{"compound": "YAlO3(100)–V(110) interface", "method": "ML-r2SCAN+rVV10 with HSE06 band edges", "Schottky barrier to the conduction band [eV]": 2.53}
{"compound": "PbF2(111)–Pt(111) interface", "method": "ML-r2SCAN+rVV10 with HSE06 band edges", "Schottky barrier to the conduction band [eV]": 3.28}
{"compound": "Y2Si2O7(110)–Pb(001) interface", "method": "ML-r2SCAN+rVV10 with HSE06 band edges", "Schottky barrier to the conduction band [eV]": 2.58}
{"compound": "LiYF4(101)–Co(0001) interface", "method": "ML-r2SCAN+rVV10 with HSE06 band edges", "Schottky barrier to the conduction band [eV]": 4.26}
{"compound": "NaTaO3(120)–Ir(001) interface", "method": "ML-r2SCAN+rVV10 with HSE06 band edges", "Schottky barrier to the conduction band [eV]": 0.86}
{"compound": "Ga(010) on Sr2TiO4(001) (K2NiF4 structure)", "method": "ML-r2SCAN+rVV10 with HSE06 band edges", "Schottky barrier to the conduction band [eV]": 0.33}
{"compound": "ZnAl2O4(001)–CuAu(101) interface", "method": "ML-r2SCAN+rVV10 with HSE06 band edges", "Schottky barrier to the conduction band [eV]": 2.82}
{"compound": "Sc(0001) on Hf-ended SrHfO3(010) (orthorhombic perovskite structure)", "method": "ML-r2SCAN+rVV10 with HSE06 band edges", "Schottky barrier to the conduction band [eV]": 1.13}
{"compound": "Re(0001) on Y2SiO5(−111) (X2 oxyorthosilicate structure)", "method": "ML-r2SCAN+rVV10 with HSE06 band edges", "Schottky barrier to the conduction band [eV]": 2.85}
{"compound": "Ir(111) on ZnGa2O4(001) (spinel structure)", "method": "ML-r2SCAN+rVV10 with HSE06 band edges", "Schottky barrier to the conduction band [eV]": 1.54}
{"compound": "LiGaO2(010)–Ni(111) interface", "method": "ML-r2SCAN+rVV10 with HSE06 band edges", "Schottky barrier to the conduction band [eV]": 1.68}
{"compound": "LaScO3(001)–Os(0001) interface", "method": "ML-r2SCAN+rVV10 with HSE06 band edges", "Schottky barrier to the conduction band [eV]": 2.51}
{"compound": "W(110) on CaSnO3(001) (orthorhombic perovskite structure)", "method": "ML-r2SCAN+rVV10 with HSE06 band edges", "Schottky barrier to the conduction band [eV]": 0.24}
{"compound": "Li3PO4(110)–Ag(111) interface", "method": "ML-r2SCAN+rVV10 with HSE06 band edges", "Schottky barrier to the conduction band [eV]": 4.86}
{"compound": "ZnTiO3(10−14)–Os(0001) interface", "method": "ML-r2SCAN+rVV10 with HSE06 band edges", "Schottky barrier to the conduction band [eV]": 1.64}
{"compound": "BeO(11−20)–NiAl(110) interface", "method": "ML-r2SCAN+rVV10 with HSE06 band edges", "Schottky barrier to the conduction band [eV]": 4.97}
{"compound": "BaO-terminated BaTiO3(001)–Rh(001) interface", "method": "ML-r2SCAN+rVV10 with HSE06 band edges", "Schottky barrier to the conduction band [eV]": 1.50}
{"compound": "BaF2(111)–V(110) interface", "method": "ML-r2SCAN+rVV10 with HSE06 band edges", "Schottky barrier to the conduction band [eV]": 2.14}
{"compound": "CuZn(110) on KCl(001) (rock salt structure)", "method": "ML-r2SCAN+rVV10 with HSE06 band edges", "Schottky barrier to the conduction band [eV]": 3.38}
{"compound": "Zr-terminated CaZrO3(010)–Pt(111) interface", "method": "ML-r2SCAN+rVV10 with HSE06 band edges", "Schottky barrier to the conduction band [eV]": 3.05}
{"compound": "Mg-terminated KMgF3(001)–Pt(111) interface", "method": "ML-r2SCAN+rVV10 with HSE06 band edges", "Schottky barrier to the conduction band [eV]": 5.72}
{"compound": "LaPO4(001)–In(101) interface", "method": "ML-r2SCAN+rVV10 with HSE06 band edges", "Schottky barrier to the conduction band [eV]": 2.82}
{"compound": "CuAu(101) on CaO(001) (rock salt structure)", "method": "ML-r2SCAN+rVV10 with HSE06 band edges", "Schottky barrier to the conduction band [eV]": 3.16}
{"compound": "Hf-terminated SrHfO3(010)–Mo(110) interface", "method": "ML-r2SCAN+rVV10 with HSE06 band edges", "Schottky barrier to the conduction band [eV]": 1.94}